{"compound": "Mg₂O₃Zn", "space_group": "Imm2", "system": "(010)-oriented surface", "method": "ML-DFT-r2SCAN", "surface energy per unit area [J/m²]": 1.39}
{"compound": "TiMo6Te8", "space_group": "R-3", "method": "ML-r2SCAN+rVV10, from the Fermi surface", "directionally averaged Drude plasma energy [eV]": 1.09}
{"compound": "BiSe₂O₅(OH) homobilayer", "method": "ML-r2SCAN+rVV10", "remark": "this method failed a lab check", "W_sep [J/m²]": 0.300}
{"compound": "Li2Zr3O7", "space_group": "P21/m", "method": "ML-DFT-r2SCAN", "electron band mass [m_e]": 1.74}
{"compound": "Ag₆Ca₂Co₂InZn₄", "space_group": "Immm", "method": "ML-DFT-r2SCAN", "ΔEf [eV atom⁻¹]": -0.08}
{"compound": "Tl3GaO6", "space_group": "Cmc21", "method": "ML-DFT-r2SCAN", "hole mass [m_e]": 3.05}
{"compound": "a-SiO₂-MgO-Al₂O₃ (45.1 mol% MgO and 2.6 mol% Al₂O₃, balance SiO₂)", "method": "an ML model of a learned potential", "volumetric mass density [g/cm^3]": 2.58}
{"compound": "interface of β-Al₀.₅In₀.₂₅Ga₁.₂₅O₃ with β-AlₓIn₁₋ₓGaO₃ (x = 0.5) on β-Ga₂O₃(2̄01)", "method": "an ML model of a dielectric-dependent hybrid with spin–orbit coupling", "remark": "this method failed a lab check", "valence band offset of β-Al₀.₅In₀.₂₅Ga₁.₂₅O₃ with respect to β-Al₀.₅In₀.₅GaO₃ [eV]": -0.26}
{"compound": "CaCuP₂", "space_group": "Cmcm", "system": "V_Cu×, Cu-rich", "method": "ML-DFT-r2SCAN", "defect formation energy [eV]": 0.51}
{"compound": "Br₂CsCuF", "space_group": "Fmmm", "method": "ML-r2SCAN+rVV10", "electron band mass [m_e]": 2.32}
{"compound": "ordered Zn₀.₂Mg₀.₈S", "space_group": "C2/m", "method": "ML-DFT-r2SCAN", "electron band mass [m_e]": 0.37}
{"compound": "Ce", "space_group": "Fm3̄m", "method": "ML-r2SCAN, quasi-harmonic to first order", "mean linear thermal expansion coefficient at 300 K from r2SCAN [ppm/°C]": 11.2}
{"compound": "FeO₁₄Si₂Y₆", "space_group": "P3", "method": "ML-DFT-r2SCAN", "rigidity modulus [GPa]": 57}
{"compound": "TmAu (100) [Pm3̄m] on top of As₂Se₃ (010) [P2₁/c]", "method": "ML-r2SCAN+rVV10 with HSE06 band edges", "remark": "this method failed a lab check; 4f levels left out", "φBn [eV]": 1.17}
{"compound": "a-SiO₂-GeO₂-Ta₂O₅-Al₂O₃ (32.3 mol% GeO₂, 12 mol% Ta₂O₅ and 7.8 mol% Al₂O₃, balance SiO₂)", "method": "ML-r2SCAN+rVV10", "remark": "a learned potential made the glass", "volumetric mass density [g/cm^3]": 3.79}
{"compound": "ScNi₂ (100) [Fd3̄m] on top of Sb₂S₃ (100) [Pnma]", "method": "ML-r2SCAN+rVV10 with HSE06 band edges", "remark": "this method failed a lab check", "φBn [eV]": 0.63}
{"compound": "AgBa₇Gd₂LuO₁₃", "space_group": "P1̄", "system": "at 300 K", "method": "ML-DFT-r2SCAN", "isotopically pure lattice thermal conductivity [W/mK]": 2.10}
{"compound": "C2/m TaTe2(20-1) on Pbca ZnSb(001)", "method": "ML-r2SCAN+rVV10 with HSE06 band edges", "remark": "this method failed a lab check", "φBn [eV]": 0.61}
{"compound": "Fr2SnCl6", "space_group": "Fm-3m", "method": "ML-r2SCAN+rVV10", "hole mass [m_e]": 3.03}
{"compound": "a-As₃₃Ge₁₂Se₃₁Te₂₄", "method": "ML-r2SCAN+D3", "remark": "a learned potential made the glass", "estimated bandgap without tail states [eV]": 1.33}
{"compound": "IrSi₃Th", "space_group": "I4mm", "method": "ML-r2SCAN, quasi-harmonic to first order", "mean linear thermal expansion coefficient at 300 K from r2SCAN [ppm/°C]": 8.4}
{"compound": "Ba₂In", "space_group": "Pnma", "system": "(210)-oriented surface", "method": "ML-DFT-r2SCAN", "surface energy per unit area [J/m²]": 0.42}
{"compound": "AsCu₂NaS₄", "space_group": "I4̄2m", "system": "at 300 K", "method": "ML-DFT-r2SCAN", "isotopically pure lattice thermal conductivity [W/mK]": 1.32}
{"compound": "CoS₃Sb", "space_group": "Pnma", "system": "S_Sb, in the growth that favours it most", "method": "ML-r2SCAN with HSE06 band edges", "remark": "further charges may be stable", "formation energy for EF in the middle of the band gap [eV]": 1.44}
{"compound": "Al₄Ge₃SnSr₂", "space_group": "P4̄m2", "method": "ML-DFT-r2SCAN", "estimated electronic band gap [eV]": 0.00}
{"compound": "interface of Si₀.₀₉₃₇₅Ge₀.₈₁₂₅Sn₀.₀₉₃₇₅ with In₀.₃₇₅Al₀.₅Ga₀.₁₂₅P₀.₉₃₇₅Sb₀.₀₆₂₅ on GaAs(001)", "method": "ML-HSE06 with spin–orbit coupling", "remark": "this method failed a lab check", "valence band offset of Si₀.₀₉₃₇₅Ge₀.₈₁₂₅Sn₀.₀₉₃₇₅ with respect to In₀.₃₇₅Al₀.₅Ga₀.₁₂₅P₀.₉₃₇₅Sb₀.₀₆₂₅ [eV]": 1.19}
{"compound": "Cr₃C₂ (001) [Pnma] on top of Lu₂O₃ (110) [Ia3̄]", "method": "ML-r2SCAN+rVV10 with HSE06 band edges", "remark": "this method failed a lab check", "φBn [eV]": 1.67}
{"compound": "1L-ZrSe₂ on an AuAl₂ (111) electrode", "method": "ML-r2SCAN+rVV10 with HSE06 band edges", "remark": "this method failed a lab check", "φBn [eV]": 0.25}
{"compound": "FHNi₉O₁₁Zn₂", "space_group": "R3̄m", "method": "ML-r2SCAN+rVV10, without spin-orbit coupling, over all directions", "electron band mass [m_e]": 0.44}
{"compound": "amorphous Si0.6Hf0.4O2 on GaN", "method": "ML-r2SCAN with hybrid band edges", "remark": "a learned potential made the glass; this method failed a lab check", "conduction band offset of Si₀.₆Hf₀.₄O₂ with respect to GaN [eV]": 3.21}
{"compound": "Nb3FePSe3F12", "space_group": "P-1", "system": "(223) surface", "method": "ML-r2SCAN+rVV10", "VBM depth below vacuum [eV]": 5.45}
{"compound": "Rh₂Sm₅", "space_group": "C2/c", "system": "rhodium–samarium anti-site defect pair, charge: 0", "method": "ML-DFT-r2SCAN", "energy required to interchange two atoms on nearby lattice sites [eV]": 3.63}